Estimates, from a fitted model

Columns: ML-estimated band gap [eV]; ML-estimated zero-frequency dielectric constant
P0.9Mn0.1PbSe3 is 1.6 26
Gd1.95Er0.05MnNiO6 is 1.7 18
Ag3P0.8Hf0.2S3 is 2.2 14
Cs2CdSe2 is 3.1 8
In0.2Ga0.8P is 2.2 11
Bi2Te1.2S1.8 (R-3m) is 0.28 90
Sn0.8Ge0.2S is 1.3 29
AgZn2AlSe4 is 2.4 9
Tl4PtI6 is 1.5 15
GaAgSnS4 (Fdd2, orthorhombic) is 2.4 9
Ag2W0.9S0.1O4 is 3.2 10
Rb5CdAu3F16 is 3.1 5.4
In0.6Ga0.4CuTe2 is 1.1 12
Cs2Sn(PS3)2 is 2.8 11
BaSrMgAs2 is 1.4 15
Ge0.57TePb0.43 is 0.47 42
K0.851Sr0.998Ce0.001P1.15O4 is 7.5 8
Pr2As2CO9 is 4.9 11
Gd1.95Nd0.05TiZnO6 is 3.7 30
SrMgSeF is 2.7 11
AsSe0.02S0.98 (C2/c, monoclinic) is 2.2 12
V0.01Ti0.99O2 is 3.2 61
Bi11.2Y2.8W5O36 (C2, monoclinic) is 3.0 50
NiTa2V2O11 is 2.2 16